Estimated by a model fitted to DFT

a TiC(100)/SrAgP(10$\bar{1}$2) stack was studied in ML-predicted r²SCAN+rVV10 (remark: this method failed a lab check: work of separation), where its work of separation equals 1.38 J/m². Within ML-predicted r²SCAN+rVV10, Im-3m Mo(110) on Fm-3m RbCl(110) (remark: this method failed a lab check: work of separation) is found to have a work of separation of 0.47 J/m². a TiAlN$_2$(001) [rock salt (100)]/VFeSb(100) stack was studied in ML-predicted r²SCAN+rVV10 (remark: this method failed a lab check: work of separation), where its work of separation equals 3.12 J/m². Within ML-predicted r²SCAN+rVV10, an AuZn(100)/Ir$_3$Si$_4$(100) stack is found to have a work of separation of 2.77 J/m². a Nd$_2$O$_3$(01$\bar{1}$1)/ZnP$_2$(001) stack was studied in ML-predicted r²SCAN+rVV10, where its work of separation equals 0.8 J/m². a HoTl(111)/CaF$_2$(111) stack was studied in ML-predicted r²SCAN+rVV10 (remark: this method failed a lab check: work of separation), where its work of separation equals 0.7 J/m². a Co$_2$FeAl(100)/KDyS$_2$(0001) stack was studied in ML-predicted r²SCAN+rVV10 (remark: this method failed a lab check: work of separation), where its work of separation equals 0.33 J/m². Within ML-predicted r²SCAN+rVV10, I4/mmm In(101) on P-3m1 La2O2Se(0001) (remark: this method failed a lab check: work of separation) is found to have a work of separation of 0.61 J/m². Within ML-predicted r²SCAN+rVV10, a Nb$_4$AlC$_3$(0001)/MoP(10$\bar{1}$1) stack is found to have a work of separation of 4.4 J/m². Within ML-predicted r²SCAN+rVV10, tetragonal Nb3Si2 (110) on a cubic Tl2PtCl6 (110) substrate (remark: this method failed a lab check: work of separation) is found to have a work of separation of 2.28 J/m². Within ML-predicted r²SCAN+rVV10, a Ta$_4$N$_5$(001)/MoSi$_2$(001) stack is found to have a work of separation of 2.28 J/m². P21/c La2SiO5(010) on I4/mmm CaO2(001) was studied in ML-predicted r²SCAN+rVV10, where its work of separation equals 0.68 J/m². Within ML-predicted r²SCAN+rVV10, Fm-3m Pd(110) on R-3 Pd20Te7(11-20) is found to have a work of separation of 2.87 J/m². Within ML-predicted r²SCAN+rVV10, a ZrTe$_2$(0001)/Ta$_2$C(0001) stack is found to have a work of separation of 1.54 J/m². Within ML-predicted r²SCAN+rVV10, a NbSe$_2$(0001)/Ba$_5$Nb$_4$O$_{15}$(0001) stack (remark: this method failed a lab check: work of separation) is found to have a work of separation of 0.48 J/m². Within ML-predicted r²SCAN+rVV10, an Ag(100)/Y$_5$Si$_3$(0001) stack is found to have a work of separation of 1.99 J/m². Within ML-predicted r²SCAN+rVV10, a Co$_2$Al$_9$(101)/HgPo(110) stack is found to have a work of separation of 1.88 J/m². Pm-3m Sc3InN(110) on F-43m SiC(100) was studied in ML-predicted r²SCAN+rVV10 (remark: this method failed a lab check: work of separation), where its work of separation equals 4.07 J/m². Within ML-predicted r²SCAN+rVV10, a NbP(001)/TiSi$_2$(111) (Fddd) stack is found to have a work of separation of 3.64 J/m². Within ML-predicted r²SCAN+rVV10, I4/mcm KN3(001) on Pmmm KAuO2(010) is found to have a work of separation of 0.23 J/m². a Sn(100)/InVO$_4$(010) stack was studied in ML-predicted r²SCAN+rVV10 (remark: this method failed a lab check: work of separation), where its work of separation equals 0.97 J/m². Within ML-predicted r²SCAN+rVV10, a TiSi$_2$(010) (Fddd)/CsBr(110) stack (remark: this method failed a lab check: work of separation) is found to have a work of separation of 0.49 J/m². Within ML-predicted r²SCAN+rVV10, P6/mmm ThNi2(0001) on Fm-3m ZrB12(111) is found to have a work of separation of 5.01 J/m². the RuAl(110)/Ni$_2$Si(101) interface was studied in ML-predicted r²SCAN+rVV10 (remark: this method has passed no lab check, and failed one on pairs that react), where its work of separation equals 4.16 J/m².